# Estimates from a network trained on simulations for real and hypothetical materials

compound & symmetry & case & theory & remark & result \\
\hline
HfPdAgZn & F-43m & - & ML-r2SCAN & - & estimated band gap E$_g$ 0.00 eV \\
Sr2Zr4In3 & Cmce & neutral Sr vacancy, Sr-rich & ML-PBEsol & - & formation energy 2.08 eV \\
cubic gallium arsenide (110)/trigonal CaMg$_2$Bi$_2$(10$\bar{1}$1) interface & - & - & ML-r2SCAN+rVV10 with HSE06 band edges & - & valence-band edge of GaAs above that of CaMg$_2$Bi$_2$ -1.05 eV \\
2L-SrB$_2$Se$_6$ & - & - & ML-r2SCAN+rVV10 & this method failed a lab check & W$_{sep}$ 0.353 J/m^2 \\
film of rhodium on aluminum nitride (0001) & - & - & ML-r2SCAN with HSE06 band edges & this method failed a lab check & n-SBH 3.33 eV \\
InRhSeO6 & P-31c & - & ML-r2SCAN & - & estimated band gap E$_g$ 1.12 eV \\
interface between Hf$_3$Ru and amorphous hafnium oxide & - & - & ML-r2SCAN & a learned potential made the glass; this method failed a lab check & gate electrode EWF 3.49 eV \\
film of PdSn$_4$ on zinc oxide (0001) & - & - & ML-r2SCAN & - & interface energy per unit area 0.85 J/m^2 \\
R-3m LaCuO2(11-20) on R3m BaTiO3(11-20), fit 2 & - & - & ML-r2SCAN+rVV10 & this method failed a lab check & ideal work of separation 1.08 J/m^2 \\
TiSb2 on O-terminated diamond(111) & - & - & ML-r2SCAN & - & interface energy per unit area -4.99 J/m^2 \\
amorphous SiO$_2$/HfO$_2$ gate stack with SrO_x dipole layer & - & - & ML-r2SCAN & a learned potential made the glass; this method failed a lab check; the HfO2 is largely crystalline & ΔVt -1.148 V \\
LiBiW$_2$O$_8$ & I$\bar{4}$ & - & ML-r2SCAN & - & effective mass of a hole (m*$_h$) 1.68 m₀ \\